Task: estimate the ML-r2SCAN result for trigonal NaTlZrF₆ (P3̄1c, no. 163).
Answer: hole effective mass mh* 1.38 m_e

Task: estimate the ML-r2SCAN result for monoclinic Ba₄Al₅SiAsO₁₂ (C2/c, no. 15).
Answer: B0 85 GPa